Machine-learning estimates, not calculations

surrogate r2SCAN+rVV10 predicts that ZnSiN2 (100) covered by NiB (111) (remark: this method failed a lab check: work of separation) has an interfacial work of separation of 2.44 J/m².
surrogate r2SCAN+rVV10 gives BaSnO3 (110) covered by MnAl (001) (remark: this method failed a lab check: work of separation) an interfacial work of separation of 2.47 J/m².